Surrogate-model predictions for known or invented materials:

| compound | theory | remark | result |
|---|---|---|---|
| β-Al1.5In0.25Ga0.25O3/β-AlInxGa1−xO3 (x = 0.5) heterojunction on a (010) β-Al0.75In0.5Ga0.75O3 substrate | an ML model of a dielectric-dependent hybrid+SOC | this method failed a lab check | conduction band offset Ec(β-AlIn0.5Ga0.5O3) − Ec(β-Al1.5In0.25Ga0.25O3) -0.84 eV |
| β-Al0.25In0.5Ga1.25O3/β-Al1.25In0.25Ga0.5O3 heterojunction on a (001) β-Ga2O3 substrate | an ML model of a dielectric-dependent hybrid+SOC | this method failed a lab check | conduction band offset Ec(β-Al1.25In0.25Ga0.5O3) − Ec(β-Al0.25In0.5Ga1.25O3) 0.85 eV |
| SrZrxSn1−xO3 (x = 0.75)/Ba0.5Ca0.5Zr0.25Hf0.75O3 heterojunction on a (001) SrTiO3 substrate | an ML model of a dielectric-dependent hybrid+SOC | this method failed a lab check | conduction band offset Ec(Ba0.5Ca0.5Zr0.25Hf0.75O3) − Ec(SrZr0.75Sn0.25O3) -0.44 eV |
| β-Al0.75In0.25GaO3/β-Al1.5Ga0.5O3 on β-Ga2O3(010) | an ML model of a dielectric-dependent hybrid+SOC | this method failed a lab check | conduction band offset Ec(β-Al1.5Ga0.5O3) − Ec(β-Al0.75In0.25GaO3) 0.95 eV |
| β-Al1.25In0.5Ga0.25O3/β-Al0.5In0.25Ga1.25O3 heterojunction on a (−201) β-Al1.25Ga0.75O3 substrate | an ML model of a dielectric-dependent hybrid+SOC | this method failed a lab check | conduction band offset Ec(β-Al0.5In0.25Ga1.25O3) − Ec(β-Al1.25In0.5Ga0.25O3) -0.29 eV |
| β-Al0.25In0.25Ga1.5O3/β-(AlxGa1−x)2O3 (x = 0.375) heterojunction on a (010) β-In0.25Ga1.75O3 substrate | an ML model of a dielectric-dependent hybrid+SOC | this method failed a lab check | conduction band offset Ec(β-Al0.75Ga1.25O3) − Ec(β-Al0.25In0.25Ga1.5O3) 0.70 eV |
| BaZr0.75Ti0.25O3/LaGa0.5Sc0.5O3 on GdScO3(001) | an ML model of a dielectric-dependent hybrid+SOC | this method failed a lab check | conduction band offset Ec(LaGa0.5Sc0.5O3) − Ec(BaZr0.75Ti0.25O3) 2.40 eV |
| β-Ga2O3/β-(InxGa1−x)2O3 (x = 0.25) heterojunction on a (−201) β-AlIn0.25Ga0.75O3 substrate | an ML model of a dielectric-dependent hybrid+SOC | this method failed a lab check | conduction band offset Ec(β-In0.5Ga1.5O3) − Ec(β-Ga2O3) -0.17 eV |
| YAlxLu1−xO3 (x = 0.25)/strontium titanate heterojunction on a (001) SrTiO3 substrate | an ML model of a dielectric-dependent hybrid+SOC | this method failed a lab check | conduction band offset Ec(SrTiO3) − Ec(YAl0.25Lu0.75O3) -3.10 eV |
| CaSnO3/PbHf0.25Ti0.75O3 on KTaO3(001) | an ML model of a dielectric-dependent hybrid+SOC | this method failed a lab check | conduction band offset Ec(PbHf0.25Ti0.75O3) − Ec(CaSnO3) -0.59 eV |
| β-AlInxGa1−xO3 (x = 0.25)/β-(InxGa1−x)2O3 (x = 0.25) heterojunction on a (−201) β-Al1.5Ga0.5O3 substrate | an ML model of a dielectric-dependent hybrid+SOC | this method failed a lab check | conduction band offset Ec(β-In0.5Ga1.5O3) − Ec(β-AlIn0.25Ga0.75O3) -0.89 eV |
| β-(AlxGa1−x)2O3 (x = 0.75)/β-AlxIn1−xGaO3 (x = 0.75) heterojunction on a (010) β-Ga2O3 substrate | an ML model of a dielectric-dependent hybrid+SOC | this method failed a lab check | conduction band offset Ec(β-Al0.75In0.25GaO3) − Ec(β-Al1.5Ga0.5O3) -0.95 eV |
| β-In0.5Ga1.5O3/β-Al1.5In0.5O3 on β-Ga2O3(010) | an ML model of a dielectric-dependent hybrid+SOC | this method failed a lab check | conduction band offset Ec(β-Al1.5In0.5O3) − Ec(β-In0.5Ga1.5O3) 1.33 eV |
| β-Ga2O3/β-(AlxGa1−x)2O3 (x = 0.625) heterojunction on a (010) β-Al0.25In0.25Ga1.5O3 substrate | an ML model of a dielectric-dependent hybrid+SOC | this method failed a lab check | conduction band offset Ec(β-Al1.25Ga0.75O3) − Ec(β-Ga2O3) 1.24 eV |
| potassium niobate/LaAlxLu1−xO3 (x = 0.75) heterojunction on a (001) SrHf0.25Ti0.75O3 substrate | an ML model of a dielectric-dependent hybrid+SOC | this method failed a lab check | conduction band offset Ec(LaAl0.75Lu0.25O3) − Ec(KNbO3) 3.37 eV |
| SrSnxTi1−xO3 (x = 0.25)/NaTaxSb1−xO3 (x = 0.5) heterojunction on a (001) SrGeO3 substrate | an ML model of a dielectric-dependent hybrid+SOC | this method failed a lab check | conduction band offset Ec(NaTa0.5Sb0.5O3) − Ec(SrSn0.25Ti0.75O3) 1.01 eV |
| La0.5Bi0.5Al0.75Sc0.25O3/NaTa0.5Sb0.5O3 on YScO3(001) | an ML model of a dielectric-dependent hybrid+SOC | this method failed a lab check | conduction band offset Ec(NaTa0.5Sb0.5O3) − Ec(La0.5Bi0.5Al0.75Sc0.25O3) 0.14 eV |
| silver niobate/KxAg1−xTaO3 (x = 0.5) heterojunction on a (001) SrTiO3 substrate | an ML model of a dielectric-dependent hybrid+SOC | this method failed a lab check | conduction band offset Ec(K0.5Ag0.5TaO3) − Ec(AgNbO3) 0.69 eV |
| SrZrxSn1−xO3 (x = 0.5)/SrxPb1−xHfO3 (x = 0.5) heterojunction on a (001) SrTiO3 substrate | an ML model of a dielectric-dependent hybrid+SOC | this method failed a lab check | conduction band offset Ec(Sr0.5Pb0.5HfO3) − Ec(SrZr0.5Sn0.5O3) -1.51 eV |
| β-Al2O3/β-Al0.25In0.25Ga1.5O3 heterojunction on a (010) β-Ga2O3 substrate | an ML model of a dielectric-dependent hybrid+SOC | this method failed a lab check | conduction band offset Ec(β-Al0.25In0.25Ga1.5O3) − Ec(β-Al2O3) -2.01 eV |
| strontium zirconate/lead hafnate heterojunction on a (001) LaScO3 substrate | an ML model of a dielectric-dependent hybrid+SOC | this method failed a lab check | conduction band offset Ec(PbHfO3) − Ec(SrZrO3) -1.24 eV |
| β-(InxGa1−x)2O3 (x = 0.125)/β-AlInxGa1−xO3 (x = 0.5) heterojunction on a (010) β-Ga2O3 substrate | an ML model of a dielectric-dependent hybrid+SOC | this method failed a lab check | conduction band offset Ec(β-AlIn0.5Ga0.5O3) − Ec(β-In0.25Ga1.75O3) 0.27 eV |
| lead metastannate/potassium niobate heterojunction on a (001) Ba0.5Pb0.5Sn0.5Ti0.5O3 substrate | an ML model of a dielectric-dependent hybrid+SOC | this method failed a lab check | conduction band offset Ec(KNbO3) − Ec(PbSnO3) -0.60 eV |
| β-(AlxGa1−x)2O3 (x = 0.25)/β-AlxIn1−xGaO3 (x = 0.75) heterojunction on a (001) β-Al0.75Ga1.25O3 substrate | an ML model of a dielectric-dependent hybrid+SOC | this method failed a lab check | conduction band offset Ec(β-Al0.75In0.25GaO3) − Ec(β-Al0.5Ga1.5O3) 0.00 eV |